Estimated by a model fitted to DFT

surrogate HSE06 predicts that the Cd_Al–Beᵢ complex in α-Al₂O₃ (space group R3̄c) has a binding energy (Cd_Al× + Beᵢ•• → (Cd_Al-Beᵢ)••, energy released on pairing) of 0.39 eV.

surrogate HSE06 gives K on Hf's site next to interstitial H in monoclinic HfO2 (space group P21/c) a binding energy (E_F at midgap, energy released on pairing) of 1.24 eV.

estimated HSE06 predicts that the O_C–Re_Si complex in 4H-SiC has a binding energy (O_C× + Re_Si× → (O_C-Re_Si)×, energy released on pairing) of 2.35 eV.

ML-HSE06 predicts that the Cl_O–Mnᵢ complex in monoclinic ZrO₂ has a binding energy (E_F at the CBM, energy released on pairing) of 0.41 eV.

surrogate HSE06 predicts that the Ca_B–Hf_B complex in h-BN has a binding energy (Ca_B′ + Hf_B× → (Ca_B-Hf_B)′, energy released on pairing) of 0.99 eV.

ML-estimated HSE06 predicts that the Sr_Ga–Clᵢ complex in GaSb-I has a binding energy (E_F at the VBM, energy released on pairing) of 0.58 eV.

ML-predicted HSE06 gives the V_Ga–Niᵢ complex in β-Ga₂O₃ (space group C2/m) a binding energy (V_Ga′′′ + Niᵢ• → (V_Ga-Niᵢ)′′, energy released on pairing) of 2.85 eV.

ML-HSE06 predicts that the C_N–Mg_Si complex in β-Si₃N₄ (space group P6₃/m) has a binding energy (E_F at midgap, energy released on pairing) of -1.16 eV.

estimated HSE06 predicts that the Al_Si–Mg_Si complex in HfSiO₄ (space group I4₁/amd) has a binding energy (E_F at the VBM, energy released on pairing) of 0.41 eV.

surrogate HSE06 predicts that the Be_Zn–Ga_Zn complex in wurtzite ZnO (space group P6₃mc) has a binding energy (neutral defects, energy released on pairing) of -0.01 eV.

estimated HSE06 gives the Mo_In–Se_O complex in bixbyite In₂O₃ (space group Ia3̄) a binding energy (E_F at midgap, energy released on pairing) of 0.12 eV.

estimated HSE06 predicts that Ca on Al's site next to Si on N's site in wurtzite AlN (space group P63mc) has a binding energy (Ca_Al′ + Si_N× → (Ca_Al-Si_N)′, energy released on pairing) of 0.24 eV.

ML-HSE06 gives the Hf_In–Y_Ga complex in InGaZnO₄ (space group P2/m) (ordered alloy) a binding energy (neutral defects, energy released on pairing) of 0.15 eV.

estimated HSE06 gives the V_Si–Mnᵢ complex in diamond cubic Si a binding energy (V_Si′ + Mnᵢ× → (V_Si-Mnᵢ)′, energy released on pairing) of 2.93 eV.

ML-HSE06 gives the C_As–Cl_As complex in cubic GaAs a binding energy (E_F at the VBM, energy released on pairing) of 0.6 eV.

ML-HSE06 predicts that the Lu_Ga–Nᵢ complex in wurtzite GaN (space group P6₃mc) has a binding energy (Lu_Ga× + Nᵢ• → (Lu_Ga-Nᵢ)•, energy released on pairing) of 0.08 eV.

ML-HSE06 predicts that the Sb_Ce–Sc_Ce complex in ceria (CeO₂) (space group Fm3̄m) has a binding energy (neutral defects, energy released on pairing) of 2.56 eV.